Rough figures, taken from calculations and perturbed at random.

At the approximate DFT-r2SCAN level, the three-dimensional diffusion barrier (upper limit) for Fe migration by the interstitial mechanism in Ga2O3 (C2/m, β-phase, charge +3, unpaired electrons: 5) is about 1.0 eV.
Density functional theory with approximate r2SCAN with HSE06 band edges puts the hole Schottky barrier for ScPd3 on Ge(110) (remark: this method failed its lab check) at 0.16 eV.
The approximate r2SCAN+rVV10 number for the energy per unit area to separate the interface into unrelaxed slabs of 1L-h-BN contacted by Zr(101̄0) is about 0.86 J/m2.
The binding energy (> 0 is attractive) for neutral pair from neutral constituents that approximate DFT-HSE06 assigns to a pair made of Zr on the La site and Y on the La site (Zr_La–Y_La) in hexagonal La₂O₃ (P3̄m1) (remark: a level of Zr_La(0) may be missing) is 0.08 eV.
What does approximate DFT-r2SCAN give for the interface segregation energy E_seg with respect to bulk Si of Te in place of Ge or Si at the interface of Ge on Si(001) (1.69×10¹⁴ per cm²)? about 0.0 eV.
The interface segregation energy E_seg with respect to bulk Ge obtained with approximate DFT-HSE06 for In substituting for Ge or Si at the interface between Si₀.₅Ge₀.₅ and the Ge(001) substrate (1.55×10¹⁴ atoms/cm²) (remark: the alloy is an ordered stand-in) is about 0.0 eV.
The approximate DFT-r2SCAN prediction for the energy of the highest saddle point for an impurity jump of diffusion of the S_N-V_N complex in zinc-blende BN (q = +2) is 5.42 eV.
The approximate r2SCAN+rVV10 with HSE06 band edges band offset VBM(CaMg₂As₂) − VBM(La₂O₃) for La₂O₃(0001) (P3̄m1) covered by CaMg₂As₂(0001) (P3̄m1) is about 2.23 eV.
If approximate DFT-HSE06 is used for a pair made of F on the O site and C on the O site (F_O–C_O) in monoclinic HfO₂ (P2₁/c), the resulting metastable acceptor ionization energy (0/−) is about 2.25 eV.
At the approximate DFT-r2SCAN level, the metastable transition level ε(4+/3+) measured from the VBM for a pair made of C on the N site and Be on the Al site (C_N–Be_Al) in AlN (remark: Be_Al–C_N(+4) may not be converged) is about 0.5 eV.
